Estimates for ideal, clean interfaces

Formula & Functional & Remark & Result \\
\hline
Pm-3m PrHg(110) on P-62m TaN(10-10) & surrogate r2SCAN+rVV10 & - & work of separation per unit area 3.31 J/m2 \\
Fe (111)/Pd$_{4}$S (110) & surrogate r2SCAN+rVV10 & - & work of separation per unit area 3.56 J/m2 \\
HfN (100)/MgCl$_{2}$ (0001) & surrogate r2SCAN+rVV10 & this method failed a lab check: work of separation & work of separation per unit area 0.59 J/m2 \\
TmIn$_{3}$ (100)/BaS (100) & surrogate r2SCAN+rVV10 & this method failed a lab check: work of separation & work of separation per unit area 1.06 J/m2 \\
P63/mmc La(0001) on P63/mcm Nb5N6(0001) & surrogate r2SCAN+rVV10 & - & work of separation per unit area 2.59 J/m2 \\
Na (110) on top of WSi$_{2}$ (001) & surrogate r2SCAN+rVV10 & this method has passed no lab check, and failed one on pairs that react & interface separation energy 1.54 J/m2 \\
Hf$_{3}$AlN (001)/Dy (10$\bar{1}$1) & surrogate r2SCAN+rVV10 & - & work of separation per unit area 2.71 J/m2 \\
BeTe (111)A/CdBr$_{2}$ (0001) [4H polytype] & surrogate r2SCAN+rVV10 & - & work of separation per unit area 0.29 J/m2 \\